Surrogate-model predictions

| Formula | Theory | Remark | Work of separation [J/m²] |
|---|---|---|---|
| tetragonal NbAs(103) on cubic Nb3Sn(110) | ML-estimated r2SCAN+rVV10 | - | 3.6 |
| cubic AuZn(100) on orthorhombic PbBr2(001) | ML-estimated r2SCAN+rVV10 | this method failed a lab check: work of separation | 0.6 |
| P63/m Nb3Se4(10-10) on P4132 Ta3Al2C(110) | ML-estimated r2SCAN+rVV10 | - | 2.4 |
| cubic AcH2(111) on cubic Laves phase ZrW2(111) | ML-estimated r2SCAN+rVV10 | - | 2.5 |
| P-3m1 ZrSe2(0001) on P43212 Cu2S(102) | ML-estimated r2SCAN+rVV10 | - | 0.6 |
| tetragonal Hf5Te4(110) on chalcopyrite AgGaTe2(110) | ML-estimated r2SCAN+rVV10 | this method failed a lab check: work of separation | 0.7 |
| R-3m CdCl2(0001) on Fm-3m NaCl(100) | ML-estimated r2SCAN+rVV10 | - | 0.2 |
| P6222 TaGe2(0001) on P-3m1 CaCd2P2(0001) | ML-estimated r2SCAN+rVV10 | this method failed a lab check: work of separation | 1.3 |
| tetragonal TiAl3(001) on cubic CsPbCl3(100) | ML-estimated r2SCAN+rVV10 | this method failed a lab check: work of separation | 1.2 |
| orthorhombic As2O5(101) on SiO2(101) (P4_12_12) | ML-estimated r2SCAN+rVV10 | - | 1.1 |
| cubic RuAl(110) on rhombohedral In6WO12(12-3-1) | ML-estimated r2SCAN+rVV10 | this method failed a lab check: work of separation | 2.5 |
| cubic LaPd3(100) on cubic ZrN(100) | ML-estimated r2SCAN+rVV10 | - | 2.7 |
| hexagonal BaAgSb(0001) on tetragonal Sr4As2O(101) | ML-estimated r2SCAN+rVV10 | - | 1.1 |
| monoclinic TaSe3(001) on L21 Co2FeAl(111) | ML-estimated r2SCAN+rVV10 | - | 2.4 |
| P63/mcm Hf5Ge3(10-10) on Cmcm ZrSi2(021) | ML-estimated r2SCAN+rVV10 | - | 3.3 |
| hexagonal Zn(0001) on orthorhombic Sc2Te3(001) | ML-estimated r2SCAN+rVV10 | this method failed a lab check: work of separation | 0.5 |